Estimated by a model fitted to DFT

hexagonal Ti2InN(0001) on an orthorhombic Nb3B4(001) substrate; estimated r2SCAN+rVV10; work of separation: 4.1 J/m²
Sn(100)/CdF2(110) (fluorite structure) interface; estimated r2SCAN+rVV10 (remark: this method failed a lab check: a work of adhesion's change between two substrates); work of separation: 0.7 J/m²
P63/mmc AuSn(10-10) on P4/mmm SrNb4O6(001); estimated r2SCAN+rVV10; work of separation: 1.1 J/m²
bcc W(110) on a hexagonal LaGa2(10-11) substrate; estimated r2SCAN+rVV10; work of separation: 3.2 J/m²
trigonal Ti3O(10-10) on a MAX-phase Ti2AlN(0001) substrate; estimated r2SCAN+rVV10; work of separation: 3.6 J/m²
orthorhombic PtGe2(010) on a cubic YZn(110) substrate; estimated r2SCAN+rVV10; work of separation: 2.5 J/m²
AgMg(110)/TiO2-terminated BaTiO3(001) (cubic perovskite structure) interface; estimated r2SCAN+rVV10 (remark: this method failed a lab check: a work of adhesion's change between two substrates); work of separation: 1.5 J/m²
cubic NiAl(110) on a CaFe2O4-type SrY2O4(001) substrate; estimated r2SCAN+rVV10 (remark: this method failed a lab check: work of separation); work of separation: 1.3 J/m²
trigonal SiTe2(0001) on a cubic SrSe(100) substrate; estimated r2SCAN+rVV10 (remark: this method failed a lab check: work of separation); work of separation: 0.3 J/m²
F-43m InP(110) on Fm-3m GeTe(110); estimated r2SCAN+rVV10; work of separation: 0.8 J/m²
Fm-3m LaSb(100) on Fd-3m LaRu2(100); estimated r2SCAN+rVV10; work of separation: 1.8 J/m²
Hf(0001)/Ga-terminated Ti2GaC(0001) (211 MAX structure) interface; estimated r2SCAN+rVV10 (remark: this method has passed no lab check, and failed one on pairs that react); work of separation: 3.9 J/m²
CuPd(110)/TaN-terminated Ta2N(11−21) (ε-Fe2N structure) interface; estimated r2SCAN+rVV10 (remark: this method has passed no lab check, and failed one on pairs that react); work of separation: 3.9 J/m²
tetragonal CdZnTe2(112) [zincblende (110)] on an orthorhombic Zn2SnO4(001) [spinel (100)] substrate; estimated r2SCAN+rVV10; work of separation: 0.8 J/m²
P4/mmm PdHg(101) on P41212 SiO2(100); estimated r2SCAN+rVV10 (remark: this method failed a lab check: work of separation); work of separation: 1.4 J/m²
Fm-3m LaSe(100) on F-43m ZnSe(110); estimated r2SCAN+rVV10 (remark: this method failed a lab check: work of separation); work of separation: 0.7 J/m²
half-Heusler DyNiSb(100) on a stannite Cu2CdGeTe4(001) substrate; estimated r2SCAN+rVV10; work of separation: 1.8 J/m²
I4/mmm MoSi2(001) on P21 HfZrO4(001) [ferroelectric hafnia (100)]; estimated r2SCAN+rVV10 (remark: this method failed a lab check: work of separation); work of separation: 1.7 J/m²
ferroelectric orthorhombic HfO2(100) on an orthorhombic SrCaSn(100) substrate; estimated r2SCAN+rVV10; work of separation: 1.1 J/m²
I41/amd Sn(100) on Pnnm PtGe2(010); estimated r2SCAN+rVV10; work of separation: 1.4 J/m²
orthorhombic CaTi2O4(021) on a trigonal Te(10-10) substrate; estimated r2SCAN+rVV10 (remark: this method failed a lab check: work of separation); work of separation: 2.1 J/m²
CrB-type TaB(001) on a rhombohedral MgTiO3(0001) substrate; estimated r2SCAN+rVV10 (remark: this method failed a lab check: work of separation); work of separation: 1.9 J/m²
Cmcm YGe(001) on Pm-3m TiIr3(100); estimated r2SCAN+rVV10; work of separation: 3.8 J/m²
monoclinic NbAs2(20-1) on a tetragonal AgYTe2(001) substrate; estimated r2SCAN+rVV10 (remark: this method failed a lab check: work of separation); work of separation: 0.9 J/m²